| compound | method | remark | mass density [g cm⁻³] |
|---|---|---|---|
| amorphous Si₀.₆₂B₀.₂₇Al₀.₁₁O₁.₁₂₂N₀.₄₅₈ | ML-r2SCAN+rVV10 | a learned potential made the glass | 2.4 |